Q: What does ML-r²SCAN give for a (011)-oriented surface of strontium niobium palladium oxide (SrNb2PdO6) (space group #2)?
A: The surface energy per unit area is 0.8 J/m².

Q: What does ML-r²SCAN+U give for silver iron tungsten oxide (AgFeW2O8) (space group #13)?
A: The shear modulus μ is 45 GPa.

Q: What does ML-r²SCAN+U give for BaSrBiSbO6 (space group #146)?
A: The formation energy from the elements is -2.3 eV per atom.

Task: estimate the ML-r²SCAN result for B22P4S3 (space group #12).
Answer: predicted E_g 2.6 eV

Task: estimate the ML-r²SCAN+rVV10 result for CuZn(110)/TiC(001) (remark: this method failed a lab check).
Answer: interface separation energy 2.2 J/m²

Q: What does ML-r²SCAN give for Ba4Ag8Se7S (space group #35)?
A: The ion-clamped dielectric constant (r²SCAN) is 7.1.

Task: estimate the ML-r²SCAN result for glassy La25.1Si7.6Ca7.2O60.1 (remark: a learned potential made the glass).
Answer: dielectric constant κ (static) 20

Task: estimate the ML-r²SCAN result for a (001)-oriented surface of bowieite (Rh2S3) (from the bulk band edges).
Answer: ionization potential (IP) 6.0 eV

Task: estimate the ML-HSE06 result for Ba29MoO32 (space group Cmmm).
Answer: predicted E_g 3.0 eV

Q: What does an ML model of a dielectric-dependent hybrid+SOC give for the interface of β-Ga1.5In0.5O3 with β-Ga1.25Al0.75O3, coherently strained to (010)-oriented β-Al1.5In0.5O3 (remark: this method failed a lab check)?
A: The conduction-band offset (β-Al0.75Ga1.25O3 minus β-In0.5Ga1.5O3) is 1.3 eV.

Q: What does ML-r²SCAN give for crystalline HfW on amorphous HfO2 with 2 O/nm² between them (remark: a learned potential made the glass; this method failed a lab check)?
A: The effective work function (EWF) is 3.7 eV.

Q: What does ML-HSE06 give for C26H20N6O12 (space group #2)?
A: The predicted E_g is 3.0 eV.

Task: estimate the ML-r²SCAN result for intermetallic CaFe3CoBi (space group #191).
Answer: bulk modulus B 78 GPa

Task: estimate the ML-r²SCAN result for SiGe(110) with a VH2 overlayer.
Answer: areal energy density of the interface 1.1 J/m²

Q: What does ML-r²SCAN+rVV10, from the Fermi surface give for intermetallic Ba15Bi4Pt7 (space group #146)?
A: The directionally averaged Drude plasma energy is 1.0 eV.

Task: estimate the ML-r²SCAN+rVV10 with HSE06 band edges result for hexagonal PbI2(0001) [4H polytype] grown on tetragonal CuInSe2(101).
Answer: valence-band offset (PbI2 minus CuInSe2) -1.0 eV